Machine-learning estimates, not calculations

Task: estimate the ML-estimated DFT-HSE06 result for a Hf–Li defect pair (Hf_Y–Liᵢ) in cubic yttrium oxide (space group No. 206).
Answer: complex binding energy for Hf_Y• + Liᵢ• -> (Hf_Y-Liᵢ)•• (energy released on pairing) -0.11 eV

Task: estimate the estimated DFT-HSE06 result for a Ga–vacancy defect pair (Ga_Al–V_La) in rhombohedral perovskite lanthanum aluminate.
Answer: complex binding energy for Ga_Al× + V_La• -> (Ga_Al-V_La)• (energy released on pairing) 0.24 eV

Q: What does surrogate DFT-HSE06 give for Sc on Si's site next to interstitial O in alpha-quartz SiO2 (space group P3221)?
A: The complex binding energy for Sc_Si• + Oᵢ• -> (Sc_Si-Oᵢ)•• (energy released on pairing) is 2.11 eV.

Task: estimate the ML-estimated DFT-HSE06 result for Pt on C's site next to interstitial F in 3C-SiC (space group F-43m).
Answer: complex binding energy for Pt_C•• + Fᵢ• -> (Pt_C-Fᵢ)••• (energy released on pairing) 1.33 eV

Q: What does estimated DFT-HSE06 give for a Cu–Sb defect pair (Cu_Zr–Sb_Zr) in monoclinic zirconia?
A: The complex binding energy for EF at the CBM (energy released on pairing) is -0.13 eV.

Q: What does surrogate DFT-HSE06 give for an Ag–Ta defect pair (Ag_Hf–Ta_Hf) in ferroelectric orthorhombic hafnium oxide?
A: The complex binding energy for Ag_Hf• + Ta_Hf• -> (Ag_Hf-Ta_Hf)•• (energy released on pairing) is 0.09 eV.

Task: estimate the ML-DFT-HSE06 result for a vacancy of Zr next to interstitial F in HfZrO4 (space group Pc) (an ordered alloy).
Answer: complex binding energy for V_Zr× + Fᵢ′ -> (V_Zr-Fᵢ)′ (energy released on pairing) 2.05 eV

Q: What does ML-predicted DFT-HSE06 give for a Cu–Ni defect pair (Cuᵢ–Niᵢ) in sapphire (alumina)?
A: The complex binding energy for neutral pair from neutral constituents (energy released on pairing) is 1.17 eV.